Surrogate-model predictions

an YB<sub>2</sub>(10-11)/Tm(0001) junction was studied in ML-predicted r²SCAN+rVV10, where its work of separation equals 2.73 J/m². a TmOI(001)/SiS<sub>2</sub>(110) junction was studied in ML-predicted r²SCAN+rVV10, where its work of separation equals 0.17 J/m².